{"compound": "MgAl₂C₂(0001) with a SrH₂(100) overlayer", "method": "ML-r2SCAN+rVV10 with HSE06 band edges", "valence band offset (SrH₂ relative to MgAl₂C₂) [eV]": -2.15}
{"compound": "AlN(101̄0) with a SrSnO₃(010) overlayer", "method": "ML-r2SCAN+rVV10 with HSE06 band edges", "valence band offset (SrSnO₃ relative to AlN) [eV]": -0.95}